The following values are all machine-learning estimates of the named functional's results, rather than calculations or measurements. Some random noise has been added.

We report the estimated HSE06 neutral-pair binding energy (positive when the pair is more stable than its separate neutral parts) for a single Hf vacancy as a nearest neighbour of Ti on the Hf sublattice in HfO2 (Pca21) as -0.18 eV.
Estimated r2SCAN predicts the segregation energy per dopant atom for interstitial Hf in the interfacial region of ScPt3/Si(001) (remark: an idealized interface) to be -2.81 eV.
With estimated r2SCAN, the interface segregation energy (lowest-energy interface site minus semiconductor bulk site) for In on a host lattice site sitting between the amorphous Ga2O3 film and the Si(001) surface (remark: an idealized interface; a learned potential made the glass) is about 0.0 eV.
[estimated HSE06] The defect binding energy (pair and separate parts all uncharged, positive means bound) for Cr at a site normally held by Ge directly beside interstitial C in SiGe (F-43m) is about 2.6 eV.
The neutral-pair binding energy for Sn on the Ge sublattice as a nearest neighbour of a single Ag atom replacing Si in SiGe, ordered as zinc blende (the real alloy is random), according to estimated HSE06, is 0.0 eV.
For SiGe (F-43m) containing one Fe atom in an interstitial position and Mn occupying one Si site as nearest neighbours, estimated HSE06 gives the binding energy (drop in energy from two distant neutral defects to one neutral pair) as 2.1 eV.
For the first-neighbour pair formed by the Zn interstitial and the As-on-C substitution in SiC (F-43m), we find the estimated HSE06 defect-pair binding energy (all species neutral, positive for attraction) to be 0.5 eV.
We consider substitutional S on the Si site placed at the Pd-on-Si(111) interface (remark: an idealized interface), for which the estimated r2SCAN dopant segregation energy (positive if the dopant prefers the semiconductor interior to every interface site) is -1.5 eV.
The estimated r2SCAN value of the segregation energy (dopant energy at the best interface site minus that inside the semiconductor) for a single Te atom replacing Si at the interface that Si(110) forms with TiPt8 (relaxed from COD 1522696) (remark: an idealized interface) is -1.4 eV.
For Au(001) on ZnF2(110) (rutile structure) with O impurities at 9.7e14 cm⁻² trapped beneath the film (remark: not checked against measurements), estimated r2SCAN gives the work of separation (relaxed separated slabs minus the joined interface, per unit area, with the impurity on its preferred side) as about 0.19 J/m².
Q: What is the estimated HSE06 total binding energy (energy released on assembling the neutral cluster from isolated neutral defects) for the vacancy-dopant cluster SeSb3V in germanium? A: about 7.0 eV.
